ML-HSE06 gives ZnNaCsSe₂ in Cmme, No. 67 a predicted bandgap of 3.2 eV.